Output of a DFT surrogate for possibly hypothetical materials:

formula & space group & functional & remark & estimated band-gap deformation potential dE_g/d ln V [eV] \\
\hline
LaZrScVO6 & P1 & ML-r2SCAN+U & - & 2.43 \\
trigonal Ga$_{2}$HfS$_{6}$Zn & P-31m, No. 162 & ML-r2SCAN+rVV10 & - & 2.51 \\
orthorhombic B$_{2}$Cr$_{5}$O$_{10}$ & P2$_{1}$2$_{1}$2, No. 18 & ML-r2SCAN+U & - & -1.42 \\
RbHoS2 & R-3m & ML-r2SCAN+rVV10 & 4f levels left out & 2.30 \\
tetragonal Au$_{2}$CaF$_{8}$ & I422, No. 97 & ML-r2SCAN & - & 0.64 \\
TcH3C2O2F2 & P-1 & ML-r2SCAN+rVV10 & - & 0.52 \\
monoclinic BrClHRb$_{3}$ & P2$_{1}$/m, No. 11 & ML-r2SCAN+rVV10 & - & -1.70 \\
Ca3Ga2ZrO8 & P-3m1 & ML-r2SCAN & - & -4.02 \\